Calculated results with some random noise added

compound & space group & case & theory & remark & result \\
\hline
diamond cubic silicon & - & complex of a Ni interstitial defect and N on a lattice site & approximate HSE06 & - & association energy for E$_{F}$ at the VBM (> 0 is attractive) 0.33 eV \\
monoclinic hafnium oxide & - & complex of a Cu interstitial defect and Ba replacing Hf & approximate HSE06 & - & association energy for (Ba$_\text{Hf}$-Cu$_\text{i}$)$^{0}$ formed from Ba$_\text{Hf}^{2-}$ + Cu$_\text{i}^{2+}$ (> 0 is attractive) 0.97 eV \\
theta-alumina & - & complex of an Al-site vacancy and Mg replacing Al & approximate HSE06 & the host may rearrange around Mg_Al–v_Al(+1); Mg_Al–v_Al can rearrange into a lower defect; the host may rearrange around v_Al(+1) & association energy for (Mg$_\text{Al}$-V$_\text{Al}$)$^{+}$ formed from Mg$_\text{Al}^{0}$ + V$_\text{Al}^{+}$ (> 0 is attractive) 0.44 eV \\
4H-silicon carbide & - & complex of a F interstitial defect and B replacing C & approximate HSE06 & - & association energy for (B$_\text{C}$-F$_\text{i}$)$^{2-}$ formed from B$_\text{C}^{-}$ + F$_\text{i}^{-}$ (> 0 is attractive) -0.98 eV \\
α-quartz silica & - & complex of a Si-site vacancy and As replacing Si & approximate HSE06 & - & association energy for neutral defects (> 0 is attractive) 2.58 eV \\
ordered Hf$_{0.5}$Zr$_{0.5}$O$_{2}$ & Pc & complex of a Zr-site vacancy and F replacing O, ordered alloy structure & approximate HSE06 & F_O–v_Zr(+1) can rearrange into a lower defect; the host may rearrange around F_O–v_Zr(+1); F_O–v_Zr can rearrange into a lower defect; v_Zr(0) can rearrange into a lower defect; the host may rearrange around v_Zr(0); v_Zr can rearrange into a lower defect & association energy for (F$_\text{O}$-V$_\text{Zr}$)$^{+}$ formed from F$_\text{O}^{+}$ + V$_\text{Zr}^{0}$ (> 0 is attractive) 0.51 eV \\
monoclinic gallium oxide & - & complex of a Li interstitial defect and Be replacing Ga & approximate HSE06 & - & association energy for neutral defects (> 0 is attractive) 4.3 eV \\
bixbyite In2O3 & Ia-3 & Hf on In's site next to Mo on In's site & approximate HSE06 & - & association energy for E$_{F}$ at the CBM (> 0 is attractive) -0.06 eV \\
w-aluminum nitride & - & complex of Ti replacing Al and Li replacing Al & approximate HSE06 & - & association energy for neutral defects (> 0 is attractive) 3.64 eV \\
hexagonal gallium nitride & - & complex of a F interstitial defect and O replacing N & approximate HSE06 & F_i can rearrange into a lower defect & association energy for neutral defects (> 0 is attractive) 4.05 eV \\
IGZO & P2/m & complex of a F interstitial defect and Si replacing Ga, ordered alloy structure & approximate HSE06 & Si_Ga–F_i(0) can rearrange into a lower defect; Si_Ga–F_i can rearrange into a lower defect; F_i can rearrange into a lower defect & association energy for neutral defects (> 0 is attractive) 2.81 eV \\
zinc-blende GaAs & F-43m & Te on As's site next to interstitial H & approximate HSE06 & - & association energy for neutral defects (> 0 is attractive) 1.77 eV \\
C-type yttrium oxide & - & complex of a H interstitial defect and an Y-site vacancy & approximate HSE06 & - & association energy for (V$_\text{Y}$-H$_\text{i}$)$^{4-}$ formed from V$_\text{Y}^{3-}$ + H$_\text{i}^{-}$ (> 0 is attractive) -1.14 eV \\
beta-silicon nitride & P6$_{3}$/m & complex of Si on the N site and Ge replacing Si & approximate HSE06 & Ge_Si–Si_N can rearrange into a lower defect & association energy for E$_{F}$ at midgap (> 0 is attractive) 1.6 eV \\
ZnTe & F-43m & Cl on Te's site next to N on Te's site & approximate HSE06 & - & association energy for (Cl$_\text{Te}$-N$_\text{Te}$)$^{0}$ formed from Cl$_\text{Te}^{+}$ + N$_\text{Te}^{-}$ (> 0 is attractive) 0.39 eV \\
h-BN & P63/mmc & Be on B's site next to a vacancy of N & approximate HSE06 & - & association energy for (Be$_\text{B}$-V$_\text{N}$)$^{2+}$ formed from Be$_\text{B}^{0}$ + V$_\text{N}^{+}$ + h⁺ (> 0 is attractive) 2.09 eV \\
rhombohedral perovskite lanthanum aluminate & - & complex of N replacing O and Mg replacing Al & approximate HSE06 & - & association energy for E$_{F}$ at the CBM (> 0 is attractive) -0.36 eV \\
cuprous oxide & Pn$\bar{3}$m & complex of a H interstitial defect and Zn replacing Cu & approximate HSE06 & the host may rearrange around H_i(-1) & association energy for E$_{F}$ at the CBM (> 0 is attractive) 0.55 eV \\
zircon (ZrSiO$_{4}$) & - & complex of an O-site vacancy and Y replacing Zr & approximate HSE06 & - & association energy for E$_{F}$ at the VBM (> 0 is attractive) 0.8 eV \\
rutile SnO2 & P42/mnm & Nb on Sn's site next to Zn on Sn's site & approximate HSE06 & - & association energy for (Nb$_\text{Sn}$-Zn$_\text{Sn}$)$^{+}$ formed from Nb$_\text{Sn}^{+}$ + Zn$_\text{Sn}^{0}$ (> 0 is attractive) 0.59 eV \\